Estimates for ideal, clean interfaces

Q: What does estimated r2SCAN+rVV10 give for Pm-3m LaPd3(100) on Pm-3m CsPbCl3(100) (remark: this method failed a lab check: work of separation)?
A: The W_sep is 1.3 J/m².

Q: What does estimated r2SCAN+rVV10 give for a film of RuAl(110) (Pm-3m) on Ba2Bi2O5(011) (P2_1/c) (remark: this method failed a lab check: work of separation)?
A: The W_sep is 1.4 J/m².